Estimates, from a fitted model

ML-estimated volume per atom [Å³/atom]
As2Te2O9 | 13.94
ISe12Ta4 | 25.0
orthorhombic BaH2C2O4 [#19] | 12.52
H8C3SN3BaO | 11.25
Au3BNa | 16.90
Ni5V | 11.20
Al3Au9B4 | 14.38
BC3N2 | 11.75
C20H16Br4FeS8Se8 | 16.17
YbTb | 37.4
C4HfLi4O16Zr2 | 10.84
F10LiYb3 | 12.00
H6Ir4S6Te | 14.89
Mn2.72V0.12Al0.04O4 | 10.62
Sn3AsO4 [P21/c] | 17.94
SrPAu | 22.8
B5Cl4 | 17.72
C6Li5N2NaO6 | 11.16
hexagonal Ca5Fe9MnO33Si9 [#174] | 11.71
Cr3BiO | 14.71
Ag6NiO4 | 14.24
MgGaO2 | 11.23
IrMnO6Sr2 | 11.94
NiY2 | 24.2